Estimates from a network trained on simulations for possibly hypothetical materials (not calculations)

BaZn(SeO4)2 (R-3), at 300 K | ML-r²SCAN | heat-capacity-weighted anharmonic phonon linewidth as a percentage of frequency: 3.43
HfTiO4 (I41/a, no. 88), germanium substitutional on titanium, in the growth that favours it most | ML-r²SCAN with HSE06 band edges (remark: further charges may be stable) | formation energy at the VBM for charge state +1: -0.60 eV
HfAg5 (C2/m, no. 12) | ML-r²SCAN | interband part of Im ε(ω) at a photon energy of 5 eV: 6.27
Sr2ZnReTe6 (Pmm2, no. 25), neutral tellurium monovacancy | ML-r²SCAN | change in total supercell magnetisation on introducing a vacancy: 0.008 μB